Estimated by a model fitted to DFT

With estimated HSE06 hybrid DFT, we obtain for the calcium-iron pair (Ca$_{Y}$–Fe$_{i}$) in cubic Y$_2$O$_3$ in Ia$\bar{3}$ an E$_{bind}$ for E$_F$ at the CBM (positive if bound) of 0.03 eV.

Calculations on F on O's site next to interstitial K in Si2N2O in Cmc21 with ML-predicted HSE06 hybrid DFT yield an E$_{bind}$ for neutral pair from neutral constituents (positive if bound) of 4.3 eV.

With estimated HSE06 hybrid DFT, we obtain for the boron-potassium pair (B$_{Ga}$–K$_{Ga}$) in hexagonal GaN (remark: shallow levels aren't counted) a (-/0) CTL above the VBM of 1.16 eV.

With estimated HSE06 hybrid DFT, we obtain for a vacancy of N next to interstitial O in beta-Si3N4 in P63/m an E$_{bind}$ for (V$_{N}$-O$_{i}$)$^{3-}$ formed from V$_{N}^{-}$ + O$_{i}^{2-}$ (positive if bound) of 0.35 eV.

With surrogate HSE06 hybrid DFT, we obtain for the hydrogen-nitrogen pair (H$_{i}$–N$_{i}$) in zincblende SiC an E$_{bind}$ for E$_F$ at the CBM (positive if bound) of 2.09 eV.

With ML-HSE06 hybrid DFT, we obtain for Mn$_{i}$ migration in rocksalt MgO (neutral) a migration barrier of 0.25 eV.

Calculations on the sodium-zinc pair (Na$_{Si}$–Zn$_{Si}$) in ZrSiO$_4$ in I4$_1$/amd with ML-predicted HSE06 hybrid DFT yield an E$_{bind}$ for (Na$_{Si}$-Zn$_{Si}$)$^{0}$ formed from Na$_{Si}^{0}$ + Zn$_{Si}^{0}$ (positive if bound) of 1.32 eV.

Calculations on fluorine in an interstitial position complexed with vanadium in an interstitial position in diamond-cubic Ge in Fd$\bar{3}$m with ML-HSE06 hybrid DFT yield an E$_{bind}$ for (F$_{i}$-vanadium$_{i}$)$^{0}$ formed from F$_{i}^{-}$ + vanadium$_{i}^{+}$ (positive if bound) of 0.77 eV.

Calculations on Mg on In's site next to interstitial O in InGaZnO4 in P2/m (an ordered alloy) with ML-estimated HSE06 hybrid DFT (remark: shallow levels aren't counted) yield a (0/+) CTL above the VBM of 0.35 eV.

With estimated HSE06 hybrid DFT, we obtain for the silicon-tungsten pair (Si$_{Al}$–W$_{Al}$) in theta-Al$_2$O$_3$ (remark: shallow levels aren't counted) a (2-/-) CTL above the VBM of 6.49 eV.

Calculations on vanadium (V, which isn't a vacancy) on Si's site next to a vacancy of Si in diamond cubic Si in Fd-3m with ML-predicted HSE06 hybrid DFT yield an E$_{bind}$ for (vanadium$_{Si}$-V$_{Si}$)$^{0}$ formed from vanadium$_{Si}^{0}$ + V$_{Si}^{0}$ (positive if bound) of 1.9 eV.

Calculations on C on Ga's site next to Ti on Ga's site in beta-Ga2O3 in C2/m with estimated HSE06 hybrid DFT yield an E$_{bind}$ for neutral pair from neutral constituents (positive if bound) of 0.31 eV.

With surrogate HSE06 hybrid DFT, we obtain for Mn$_{i}$ migration in rhombohedral LaAlO$_3$ (+1 charge state) a migration barrier of 1.52 eV.

With ML-estimated HSE06 hybrid DFT, we obtain for the hydrogen-nickel pair (H$_{i}$–Ni$_{i}$) in polar orthorhombic HfO$_2$ in Pca2$_1$ an E$_{bind}$ for (H$_{i}$-Ni$_{i}$)$^{+}$ formed from H$_{i}^{+}$ + Ni$_{i}^{0}$ (positive if bound) of 0.28 eV.

Calculations on Si on Sn's site next to interstitial Cl in rutile SnO2 in P42/mnm with surrogate HSE06 hybrid DFT yield an E$_{bind}$ for E$_F$ at the CBM (positive if bound) of 0.78 eV.

With estimated HSE06 hybrid DFT, we obtain for B on Zr's site next to La on Zr's site in HfZrO4 in Pc (an ordered alloy) an E$_{bind}$ for neutral pair from neutral constituents (positive if bound) of 1.57 eV.

Calculations on Sn on Si's site next to interstitial Cr in α-quartz SiO2 in P3221 with ML-estimated HSE06 hybrid DFT (remark: shallow levels aren't counted) yield a (-/0) CTL above the VBM of 6.7 eV.

With estimated HSE06 hybrid DFT, we obtain for the nitrogen-tin pair (N$_{O}$–Sn$_{Zr}$) in monoclinic ZrO$_2$ in P2$_1$/c an E$_{bind}$ for (N$_{O}$-Sn$_{Zr}$)$^{4+}$ formed from N$_{O}^{4+}$ + Sn$_{Zr}^{0}$ (positive if bound) of 0.45 eV.

Calculations on Ru$_{i}$ migration in ordered zincblende SiGe (+1 charge state) with ML-estimated HSE06 hybrid DFT yield a migration barrier of 0.92 eV.

Calculations on Mo$_{i}$ migration in zincblende AlAs (neutral) with estimated HSE06 hybrid DFT yield a migration barrier of 1.79 eV.

With estimated HSE06 hybrid DFT, we obtain for the chlorine-nitrogen pair (Cl$_{N}$–N$_{i}$) in 2H-AlN (remark: shallow levels aren't counted) a (2-/-) CTL above the VBM of 5.52 eV.

Calculations on the beryllium-sulfur pair (Be$_{Sn}$–S$_{O}$) in α-SnO with estimated HSE06 hybrid DFT yield an E$_{bind}$ for neutral pair from neutral constituents (positive if bound) of 0.51 eV.

Calculations on a K atom occupying a Zn lattice site neighboring a P atom occupying an O lattice site in wurtzite ZnO in #186 with surrogate HSE06 hybrid DFT yield an E$_{bind}$ for neutral pair from neutral constituents (positive if bound) of 2.03 eV.

With ML-estimated HSE06 hybrid DFT, we obtain for C on Ca's site next to Ta on Ca's site in CaF2 in Fm-3m (remark: shallow levels aren't counted) a (3+/4+) CTL above the VBM of 3.99 eV.

With ML-predicted HSE06 hybrid DFT, we obtain for the carbon-scandium pair (C$_{La}$–Sc$_{La}$) in A-La$_2$O$_3$ an E$_{bind}$ for (C$_{La}$-Sc$_{La}$)$^{3+}$ formed from C$_{La}^{2+}$ + Sc$_{La}^{+}$ (positive if bound) of 0.55 eV.

With surrogate HSE06 hybrid DFT, we obtain for Hf on Ti's site next to a vacancy of Ti in anatase TiO2 in I41/amd an E$_{bind}$ for (Hf$_{Ti}$-V$_{Ti}$)$^{+}$ formed from Hf$_{Ti}^{0}$ + V$_{Ti}^{0}$ + h⁺ (positive if bound) of 0.49 eV.

With estimated r2SCAN meta-GGA, we obtain for vacancy-assisted diffusion of substitutional vanadium on gold sites in fcc Au a migration barrier of 0.44 eV.

With surrogate HSE06 hybrid DFT, we obtain for the phosphorus-tantalum pair (P$_{In}$–Ta$_{In}$) in zincblende InP in F$\bar{4}$3m (remark: shallow levels aren't counted) a (0/+) CTL above the VBM of 1.21 eV.

Calculations on a vacancy of O next to interstitial F in bixbyite In2O3 in Ia-3 with estimated HSE06 hybrid DFT yield an E$_{bind}$ for E$_F$ at midgap (positive if bound) of 1.51 eV.

With surrogate r2SCAN meta-GGA, we obtain for Re$_{i}$ migration in diamond-cubic C (+1 charge state) a migration barrier of 3.62 eV.

With ML-estimated HSE06 hybrid DFT, we obtain for the vacancy-potassium pair (V$_{W}$–K$_{i}$) in 2H-WS$_2$ in P6$_3$/mmc (remark: shallow levels aren't counted) a (-/0) CTL above the VBM of 0.28 eV.

With ML-estimated HSE06 hybrid DFT, we obtain for the calcium-vacancy pair (Ca$_{Ce}$–V$_{O}$) in ceria (CeO$_2$) in Fm$\bar{3}$m (remark: shallow levels aren't counted) a (0/2+) CTL above the VBM of 0.78 eV.